Within ML-r2SCAN with HSE06 band edges, Ti2N in contact with SiGe(110) (remark: this method failed a lab check) is found to have an electron injection barrier of 0.6 eV.
Within ML-r2SCAN+rVV10, the Re(0001)/B-ended VB2(0001) interface (remark: this method failed a lab check) is found to have a work of separation (WoS) of 5.1 J/m^2.